Calculated results with some random noise added

## 4H-silicon carbide, carbon-site nitrogen next to a carbon vacancy
approximate HSE06 results
transition level above valence band (+3/+2): 1.02 eV

## silicon, substitutional gold impurity next to a substitutional bismuth impurity
approximate HSE06 results
transition level above valence band (+1/0): 0.04 eV

## monoclinic zirconia in P2<sub>1</sub>/c, oxygen-site carbon next to interstitial hydrogen
approximate HSE06 results
transition level above valence band (+3/+1): 2.93 eV

## monoclinic HfO2 in P21/c, Zr on Hf's site next to interstitial H
approximate HSE06 results
transition level above valence band (+1/-1): 4.72 eV

## gallium nitride, gallium-site indium next to interstitial hydrogen
approximate HSE06 results
transition level above valence band (+1/-1): 2.1 eV

## monoclinic IGZO in P2/m, zinc-on-gallium antisite next to an indium vacancy, chemically ordered alloy
approximate HSE06 results
remark: Zn_Ga–v_In(0) can rearrange into a lower defect; the host may rearrange around Zn_Ga–v_In(0); the host may rearrange around Zn_Ga–v_In(-1); Zn_Ga–v_In can rearrange into a lower defect
transition level above valence band (0/-1): 1.11 eV

## Si2N2O in Cmc21, vacancy of O next to interstitial H
approximate HSE06 results
remark: v_O–H_i(+3) is lower with its parts further apart; the atom fills the vacancy
transition level above valence band (+3/+1): -0.19 eV

## wurtzite AlN in P63mc, Ge on Al's site next to a vacancy of N
approximate HSE06 results
transition level above valence band (0/-2): 4.9 eV

## bixbyite indium oxide, indium-site zinc next to an indium vacancy
approximate HSE06 results
remark: Zn_In–v_In(-4) may not be converged
transition level above valence band (-1/-4): 2.31 eV

## beta-gallium oxide, oxygen-site fluorine next to gallium-site silicon
approximate HSE06 results
remark: F_O–Si_Ga(0) has rearranged away from the named sites; at or just beyond a band edge in HSE06
transition level above valence band (+2/0): 4.72 eV

## theta-alumina, oxygen-site nitrogen next to an aluminum vacancy
approximate HSE06 results
remark: N_O–v_Al(+2) can rearrange into a lower defect; N_O–v_Al can rearrange into a lower defect
transition level above valence band (+2/+1): 1.47 eV

## zircon-type ZrSiO<sub>4</sub>, oxygen vacancy next to interstitial hydrogen
approximate HSE06 results
transition level above valence band (-2/-3): 6.38 eV